an ML model of a dielectric-dependent hybrid + spin-orbit coupling gives LaGa0.5Y0.5O3/SrZr0.75Hf0.25O3 on LaInO3(001) (remark: this method failed a lab check) an electron barrier from the first layer into the second of -1.1 eV.
an ML model of a dielectric-dependent hybrid + spin-orbit coupling gives the interface of YIn0.5Al0.5O3 with CaSnO3, strained to LaScO3 (001) (remark: this method failed a lab check) an electron barrier from the first layer into the second of -2.0 eV.
an ML model of a dielectric-dependent hybrid + spin-orbit coupling predicts that CaSnO3/SrSnO3 on LaAl0.25Sc0.75O3(001) (remark: this method failed a lab check) has an electron barrier from the first layer into the second of -0.3 eV.
an ML model of a dielectric-dependent hybrid + spin-orbit coupling predicts that the interface of β-AlGaO3 with β-In0.5Al1.5O3, strained to β-Al1.25In0.25Ga0.5O3 (001) (remark: this method failed a lab check) has an electron barrier from the first layer into the second of -0.1 eV.
an ML model of a dielectric-dependent hybrid + spin-orbit coupling gives AgTaO3/YScO3 on KNbO3(001) (remark: this method failed a lab check) an electron barrier from the first layer into the second of 2.8 eV.
an ML model of a dielectric-dependent hybrid + spin-orbit coupling gives the interface of β-AlGaO3 with β-Ga2O3, strained to β-AlIn0.25Ga0.75O3 (001) (remark: this method failed a lab check) an electron barrier from the first layer into the second of -0.9 eV.
an ML model of a dielectric-dependent hybrid + spin-orbit coupling gives the interface of β-Ga1.5In0.5O3 with β-AlGa0.5In0.5O3, strained to β-AlIn0.5Ga0.5O3 (−201) (remark: this method failed a lab check) an electron barrier from the first layer into the second of 0.4 eV.
an ML model of a dielectric-dependent hybrid + spin-orbit coupling predicts that the interface of β-Ga1.75Al0.25O3 with β-Al1.25In0.25Ga0.5O3, strained to β-Al1.5Ga0.5O3 (−201) (remark: this method failed a lab check) has an electron barrier from the first layer into the second of 0.6 eV.